Properties predicted by machine learning

With ML-r2SCAN meta-GGA, we obtain for Hf2GeSi3 (C2, #5) a direction-averaged coefficient of linear thermal expansion (CLTE) at 300 K of 9.4 10⁻⁶/K.

Calculations on defect pyrochlore CsW2O6 with ML-r2SCAN meta-GGA yield a direction-averaged coefficient of linear thermal expansion (CLTE) at 300 K of 5.4 10⁻⁶/K.

With ML-r2SCAN meta-GGA, we obtain for PrTiO3 (Pnma, #62) a direction-averaged coefficient of linear thermal expansion (CLTE) at 300 K of 8.4 10⁻⁶/K.

With ML-r2SCAN meta-GGA, we obtain for Ca2HfO4 (Pbca, #61) a direction-averaged coefficient of linear thermal expansion (CLTE) at 300 K of 7.7 10⁻⁶/K.

Calculations on TaV2O6 (Amm2) with ML-r2SCAN, quasi-harmonic to first order yield a direction-averaged linear expansion coefficient αL(300 K) computed with the r2SCAN functional of 5.4 10⁻⁶/K.

Calculations on Sr2LaMn2Ni2O10 (I4mm, #107) with ML-r2SCAN, quasi-harmonic to first order yield a direction-averaged linear expansion coefficient αL(300 K) computed with the r2SCAN functional of 11.1 10⁻⁶/K.

With ML-r2SCAN meta-GGA, we obtain for Hf4Nb2C3N5 (P1, #1) a direction-averaged coefficient of linear thermal expansion (CLTE) at 300 K of 5.8 10⁻⁶/K.

Calculations on CaNdGa3O7 (Cmm2, #35) with ML-r2SCAN, quasi-harmonic to first order yield a direction-averaged linear expansion coefficient αL(300 K) computed with the r2SCAN functional of 8.1 10⁻⁶/K.

With ML-r2SCAN meta-GGA, we obtain for FeZn7Se8 (F-43m, #216) a direction-averaged coefficient of linear thermal expansion (CLTE) at 300 K of 7.8 10⁻⁶/K.

With ML-r2SCAN+rVV10, quasi-harmonic to first order, we obtain for Sb2SiSe2S (Cmc21, #36) a direction-averaged linear expansion coefficient αL(300 K) computed with the r2SCAN functional of 13.2 10⁻⁶/K.

With ML-r2SCAN meta-GGA, we obtain for BaTa4O6 (P4/mmm, #123) a direction-averaged coefficient of linear thermal expansion (CLTE) at 300 K of 6.2 10⁻⁶/K.

Calculations on Co4Ni7Mg (P-3m1, #164) with ML-r2SCAN, quasi-harmonic to first order yield a direction-averaged linear expansion coefficient αL(300 K) computed with the r2SCAN functional of 12.1 10⁻⁶/K.

With ML-r2SCAN, quasi-harmonic to first order, we obtain for LaGd2MgSn4 (F-43m) a direction-averaged linear expansion coefficient αL(300 K) computed with the r2SCAN functional of 14.2 10⁻⁶/K.

With ML-r2SCAN, quasi-harmonic to first order, we obtain for AsCo6Zn5 (Cmmm, #65) a direction-averaged linear expansion coefficient αL(300 K) computed with the r2SCAN functional of 14.2 10⁻⁶/K.

With ML-r2SCAN, quasi-harmonic to first order, we obtain for Zr4NbCo5 (R-3m, #166) a direction-averaged linear expansion coefficient αL(300 K) computed with the r2SCAN functional of 7.4 10⁻⁶/K.

With ML-r2SCAN meta-GGA, we obtain for Zr2Co21B6 (Imm2) a direction-averaged coefficient of linear thermal expansion (CLTE) at 300 K of 10.2 10⁻⁶/K.